Estimated by a model fitted to DFT

We ran estimated r2SCAN+rVV10 on tetragonal FeNi (101)/monoclinic Ga2O3 (100) (remark: this method failed a lab check: work of separation) and found that its ideal work of separation is 1.1 J/m². We ran estimated r2SCAN+rVV10 on P21/c Co2Al9(001) on Pa-3 RuSe2(100) (remark: this method failed a lab check: work of separation) and found that its ideal work of separation is 1.92 J/m². We ran estimated r2SCAN+rVV10 on cubic Co2MnGa (100)/hexagonal Dy (10-10) and found that its ideal work of separation is 3.51 J/m². When Zn (0001)/α-MoB-structured MoB (110) is calculated with estimated r2SCAN+rVV10 (remark: this method has passed no lab check, and failed one on pairs that react), the ideal work of separation is 2.46 J/m².